Surrogate-model predictions for materials that may not exist (not simulated directly).

- Au₃C₃Sc (space group R3̄m): ML-r2SCAN states at Fermi level 0.289 per eV per atom
- BPtSc (space group Pnma): ML-revTPSS states at Fermi level 0.370 per eV per atom